Rough figures, taken from calculations and perturbed at random.

The E_seg per defect that approximate HSE06 (Ansatz, on a learned potential's structure, coarse mesh) assigns to a Σ13(134) boundary in tungsten decorated with hydrogen at interstitial void 2 is -0.9 eV.
Next is Cd on Ga's site next to Mg on Ga's site in wurtzite GaN (P63mc), where approximate HSE06 puts the binding energy E_b (isolated defects minus complex) for Cd(Ga)⁰ + Mg(Ga)⁰ → (Cd(Ga)-Mg(Ga))⁰ at about -0.09 eV.
Approximate HSE06 | a pair made of a N-for-O substitution and a Ti-for-Zr substitution in baddeleyite (ZrO₂) (remark: N_O–Ti_Zr(+7) may not be converged; the host may rearrange around Ti_Zr(+2)) | binding energy E_b (isolated defects minus complex) for Fermi level at the host's own trapped hole's level | about 1.4 eV
Checked the approximate r2SCAN (2+/+) charge transition level above the VBM for Sr on Hf's site next to Ta on Hf's site in HfO2 (Pca21) (remark: the host may rearrange around Sr_Hf–Ta_Hf(+2); the host may rearrange around Sr_Hf–Ta_Hf(+1)) and got about 0.4 eV.
Using approximate r2SCAN, we find that the activation energy of the diffusion coefficient for the Co–vacancy pair moving on the Ti sublattice in hcp Ti (P6₃/mmc) (remark: The search reached its limit of time before it had tried every likely hop, so a lower path is likelier than usual) is 2.29 eV.
Applied to a pair made of a substitutional Mg impurity and a substitutional Mg impurity in cubic diamond (C), approximate HSE06 gives the metastable (+/0) charge transition level above the VBM as 0.82 eV.
The site energy inside Si₀.₅Ge₀.₅ with respect to that inside Si obtained with approximate HSE06 for P in place of Ge or Si at the interface of Si0.5Ge0.5 on Si(111) (1.95×10¹⁴ per cm²) (remark: the alloy is an ordered stand-in) is about 0.1 eV.
Next is La₂SiO₅(101̄) [P2₁/c] deposited on KF(100) [Fm3̄m], where approximate r2SCAN+rVV10 with HSE06 band edges puts the ΔE_c (La₂SiO₅ relative to KF) at 0.71 eV.
The approximate PBE0 (0/-) charge transition level above the VBM for a pair made of a B-for-Al substitution and a Mg-for-Al substitution in wurtzite AlN is 1.8 eV.
